Calculated results with some random noise added

| Formula | Symmetry | System | Theory | Remark | Result |
|---|---|---|---|---|---|
| monoclinic ordered Hf0.5Zr0.5O2 | No. 7 | complex of yttrium replacing zirconium and fluorine replacing oxygen, ordered alloy | approximate hybrid DFT (HSE06) | - | (0/2−) CTL above the VBM 5.74 eV |
| HfO2 | Pca21 | Zr on Hf's site next to a vacancy of Hf | approximate hybrid DFT (HSE06) | Zr_Hf–v_Hf(-4) may not be converged; Zr_Hf–v_Hf can rearrange into a lower defect | (2−/4−) CTL above the VBM 1.85 eV |
| rhombohedral perovskite LaAlO3 | - | complex of calcium replacing lanthanum and calcium replacing lanthanum | approximate hybrid DFT (HSE06) | - | (0/−) CTL above the VBM 0.22 eV |
| hexagonal La2O3 | No. 164 | complex of strontium replacing lanthanum and hafnium replacing lanthanum | approximate hybrid DFT (HSE06) | - | (−/2−) CTL above the VBM 5.2 eV |
| h-BN | P63/mmc | Al on B's site next to C on B's site | approximate hybrid DFT (HSE06) | some electrons of Al_B–C_B(-2) may be the host's own; the host may rearrange around Al_B–C_B(-2) | (−/2−) CTL above the VBM 5.3 eV |
| monoclinic ZrO2 | P21/c | Ca on Zr's site next to Ti on Zr's site | approximate hybrid DFT (HSE06) | the host may rearrange around Ca_Zr–Ti_Zr(+1); a lower state of Ca_Zr–Ti_Zr(+1) may be missing; the host may rearrange around Ca_Zr–Ti_Zr(0) | (+/0) CTL above the VBM 0.48 eV |
| 4H-SiC | P63mc | S on C's site next to interstitial H | approximate hybrid DFT (HSE06) | S_C–H_i(+3) is lower with its parts further apart | (3+/+) CTL above the VBM 1.1 eV |
| theta-Al2O3 | - | complex of an aluminum vacancy and silicon replacing aluminum | approximate hybrid DFT (HSE06) | the host may rearrange around Si_Al–v_Al(+1); the host may rearrange around Si_Al–v_Al(0) | (+/0) CTL above the VBM 0.74 eV |
| diamond cubic Si | No. 227 | complex of a substitutional selenium dopant and a substitutional indium dopant | approximate hybrid DFT (HSE06) | at or just beyond a band edge in HSE06 | (0/−) CTL above the VBM 0.67 eV |
| cubic Y2O3 | No. 206 | complex of fluorine replacing oxygen and aluminum replacing yttrium | approximate hybrid DFT (HSE06) | - | (0/−) CTL above the VBM 5.03 eV |
| wurtzite AlN | - | complex of a nitrogen vacancy and boron replacing aluminum | approximate hybrid DFT (HSE06) | B_Al–v_N can rearrange into a lower defect | (0/−) CTL above the VBM 4.94 eV |
| low quartz (SiO2) | - | complex of nitrogen replacing oxygen and carbon replacing oxygen | approximate hybrid DFT (HSE06) | C_O–N_O(+3) may not be converged; the host may rearrange around C_O–N_O(+3) | (3+/+) CTL above the VBM 1.12 eV |
| bixbyite In2O3 | No. 206 | complex of aluminum replacing indium and aluminum replacing indium | approximate hybrid DFT (HSE06) | - | (+/0) CTL above the VBM 0.98 eV |
| β-Si3N4 | P63/m | O on N's site next to interstitial O | approximate hybrid DFT (HSE06) | - | (0/−) CTL above the VBM 1.31 eV |
| hexagonal GeO2 | - | complex of nitrogen replacing oxygen and nitrogen replacing oxygen | approximate hybrid DFT (HSE06) | the host may rearrange around N_O–N_O(+2) | (2+/+) CTL above the VBM 1.43 eV |
| wurtzite GaN | No. 186 | complex of tin replacing gallium and tin replacing gallium | approximate hybrid DFT (HSE06) | at or just beyond a band edge in HSE06 | (+/0) CTL above the VBM 3.12 eV |
| ZB InP | - | complex of an indium vacancy and nitrogen replacing phosphorus | approximate hybrid DFT (HSE06) | N_P–v_In can rearrange into a lower defect | (2−/3−) CTL above the VBM 1.11 eV |
| sinoite (Si2N2O) | - | complex of phosphorus replacing silicon and aluminum replacing silicon | approximate hybrid DFT (HSE06) | - | (0/2−) CTL above the VBM 5.33 eV |
| beta-Ga2O3 | - | complex of interstitial gallium and sulfur replacing oxygen | approximate hybrid DFT (HSE06) | at or just beyond a band edge in HSE06 | (+/−) CTL above the VBM 4.48 eV |
| monoclinic InGaZnO4 | No. 10 | complex of a zinc antisite on the gallium site and a gallium antisite on the zinc site, ordered alloy | approximate hybrid DFT (HSE06) | - | (+/0) CTL above the VBM 0.32 eV |
| C | Fd-3m | Sn on C's site next to interstitial C | approximate hybrid DFT (HSE06) | Sn_C–C_i(0) may not be converged; Sn_C–C_i(-1) may not be converged | (0/−) CTL above the VBM 2.97 eV |